Estimates from a network trained on simulations for possibly hypothetical materials (not calculations).

Calculations on amorphous Nb8Ag6Te72Ga14 with ML-r²SCAN with HSE06's shift (remark: a learned potential made the glass; this method failed a lab check) yield a predicted Tauc band gap of 0.61 eV. With ML-r²SCAN with HSE06's shift, we obtain for amorphous Ge3Te69Se28 (remark: a learned potential made the glass; this method failed a lab check) a predicted Tauc band gap of 0.60 eV. With ML-r²SCAN with HSE06's shift, we obtain for melt-quenched amorphous zirconium hafnium calcium magnesium oxynitride (Zr0.35Hf0.34Ca0.21Mg0.1O0.845N0.563) (remark: a learned potential made the glass; this method failed a lab check) a predicted Tauc band gap of 3.37 eV. With ML-r²SCAN with HSE06's shift, we obtain for non-crystalline Ta<sub>2</sub>O<sub>5</sub>-La<sub>2</sub>O<sub>3</sub>-HfO<sub>2</sub> (28.7 mol% La<sub>2</sub>O<sub>3</sub> and 26.1 mol% HfO<sub>2</sub>, balance Ta<sub>2</sub>O<sub>5</sub>) (remark: a learned potential made the glass; this method failed a lab check) a predicted Tauc band gap of 4.98 eV. With ML-r²SCAN with HSE06's shift, we obtain for amorphous Al57Ba29La14 oxynitride with 32% N (remark: a learned potential made the glass; this method failed a lab check) a predicted Tauc band gap of 3.58 eV. Calculations on non-crystalline Bi<sub>2</sub>O<sub>3</sub>-doped SiO<sub>2</sub> (16.3 mol% Bi<sub>2</sub>O<sub>3</sub>) with ML-r²SCAN with HSE06's shift (remark: a learned potential made the glass; this method failed a lab check) yield a predicted Tauc band gap of 4.60 eV. Calculations on non-crystalline TeO<sub>2</sub>-Lu<sub>2</sub>O<sub>3</sub>-Ta<sub>2</sub>O<sub>5</sub> (16.6 mol% Lu<sub>2</sub>O<sub>3</sub> and 15.9 mol% Ta<sub>2</sub>O<sub>5</sub>, balance TeO<sub>2</sub>) with ML-r²SCAN with HSE06's shift (remark: a learned potential made the glass; this method failed a lab check) yield a predicted Tauc band gap of 3.95 eV. Calculations on non-crystalline Nb<sub>0.75</sub>Mg<sub>0.25</sub>O<sub>0.85</sub>N<sub>0.85</sub> with ML-r²SCAN with HSE06's shift (remark: a learned potential made the glass; this method failed a lab check) yield a predicted Tauc band gap of 3.02 eV. Calculations on amorphous Si18Ga11Te42Se29 with ML-r²SCAN with HSE06's shift (remark: a learned potential made the glass; this method failed a lab check) yield a predicted Tauc band gap of 1.11 eV. With ML-r²SCAN with HSE06's shift, we obtain for amorphous Hf87Ca13 oxide (remark: a learned potential made the glass; this method failed a lab check) a predicted Tauc band gap of 5.54 eV. Calculations on non-crystalline TiO<sub>2</sub>-HfO<sub>2</sub>-GeO<sub>2</sub> (22 mol% HfO<sub>2</sub> and 16 mol% GeO<sub>2</sub>, balance TiO<sub>2</sub>) with ML-r²SCAN with HSE06's shift (remark: a learned potential made the glass; this method failed a lab check) yield a predicted Tauc band gap of 4.17 eV. Calculations on non-crystalline Se<sub>68</sub>Sb<sub>19</sub>Te<sub>13</sub> with ML-r²SCAN with HSE06's shift (remark: a learned potential made the glass; this method failed a lab check) yield a predicted Tauc band gap of 1.05 eV. Calculations on non-crystalline Ta<sub>2</sub>O<sub>5</sub>-WO<sub>3</sub>-Bi<sub>2</sub>O<sub>3</sub>-TiO<sub>2</sub> (35.5 mol% Ta<sub>2</sub>O<sub>5</sub>, 11.6 mol% TiO<sub>2</sub> and 9.4 mol% Bi<sub>2</sub>O<sub>3</sub>, balance WO<sub>3</sub>) with ML-r²SCAN with HSE06's shift (remark: a learned potential made the glass; this method failed a lab check) yield a predicted Tauc band gap of 4.09 eV. With ML-r²SCAN with HSE06's shift, we obtain for non-crystalline HfO<sub>2</sub>-Al<sub>2</sub>O<sub>3</sub>-SiO<sub>2</sub> (26.3 mol% SiO<sub>2</sub> and 19.8 mol% Al<sub>2</sub>O<sub>3</sub>, balance HfO<sub>2</sub>) (remark: a learned potential made the glass; this method failed a lab check) a predicted Tauc band gap of 5.86 eV. Calculations on amorphous Zr31Se69 with ML-r²SCAN with HSE06's shift (remark: a learned potential made the glass; this method failed a lab check) yield a predicted Tauc band gap of 1.87 eV. With ML-r²SCAN with HSE06's shift, we obtain for non-crystalline Ta<sub>2</sub>O<sub>5</sub>-SrO (37 mol% Ta<sub>2</sub>O<sub>5</sub>, balance SrO) (remark: a learned potential made the glass; this method failed a lab check) a predicted Tauc band gap of 5.16 eV.